Sr3Y2N4 (P42/n) by ML-r2SCAN + SOC -> spin splitting Δ_CB 0.0 meV
Al2InTe6Y (C2/c, No. 15) by ML-r2SCAN + SOC -> spin splitting Δ_CB 0.0 meV
ScBe4Ga5Te13 (P21/c) by ML-r2SCAN + SOC -> spin splitting Δ_CB 0.0 meV
Ca8P12Si3Sr4 (P-1, No. 2) by ML-r2SCAN + SOC -> spin splitting Δ_CB 0.0 meV
C2H3N3O5SCa2 (Pnma, No. 62) by ML-r2SCAN + SOC -> spin splitting Δ_CB 0.0 meV
C7H9NOS (P21/c, No. 14) by ML-r2SCAN + SOC -> spin splitting Δ_CB 0.0 meV
BaFLaPo2 (P4/nmm, No. 129) by ML-r2SCAN + SOC -> spin splitting Δ_CB 0.0 meV
AlF6NaPb (P-31c, No. 163) by ML-r2SCAN + SOC -> spin splitting Δ_CB 0.0 meV
ordered Na0.5Li0.5AsP2Se6 (P2/c, No. 13) by ML-r2SCAN + SOC -> spin splitting Δ_CB 0.0 meV
BiTiTaO6 (P-31c) by ML-r2SCAN + SOC -> spin splitting Δ_CB 0.0 meV
Cs7KTe8 (P1) by ML-r2SCAN + SOC -> spin splitting Δ_CB 4.0 meV
CsGeKSSe2 (C2/m, No. 12) by ML-r2SCAN + SOC -> spin splitting Δ_CB 0.0 meV
Ca2NiO5Ti (P21/m, No. 11) by ML-r2SCAN + SOC -> spin splitting Δ_CB 0.0 meV
B8H6N2As4 (C2221) by ML-r2SCAN + SOC -> spin splitting Δ_CB 0.1 meV
Cl6H8O2Se12 (P-1, No. 2) by ML-r2SCAN + SOC -> spin splitting Δ_CB 0.0 meV
PtS3Sr (P63/mmc, No. 194) by ML-r2SCAN + SOC -> spin splitting Δ_CB 0.0 meV
Cs2H3N7Rb4S14V6 (C2/m, No. 12) by ML-r2SCAN + SOC -> spin splitting Δ_CB 0.0 meV
O4RuTb (P21/c, No. 14) by ML-r2SCAN + SOC -> spin splitting Δ_CB 0.0 meV
AsCsMoO6 (P312, No. 149) by ML-r2SCAN + SOC -> spin splitting Δ_CB 0.0 meV
CuS2Y (P2/m, No. 10) by ML-r2SCAN + SOC -> spin splitting Δ_CB 0.0 meV
As4Zn3 (Fdd2, No. 43) by ML-r2SCAN + SOC -> spin splitting Δ_CB 0.3 meV
H4N2P4S2 (P21/c, No. 14) by ML-r2SCAN + SOC -> spin splitting Δ_CB 0.0 meV
ZrC6N4H8F6 (Cmmm, No. 65) by ML-r2SCAN + SOC -> spin splitting Δ_CB 0.0 meV
Au2O10PdSr3Zr (Pm, No. 6) by ML-r2SCAN + SOC -> spin splitting Δ_CB 3.0 meV